Surrogate-model predictions

monoclinic CuAl(10-1)/cubic YbIn(110) interface by ML-estimated r2SCAN+rVV10 -> interfacial work of separation 2.14 J/m2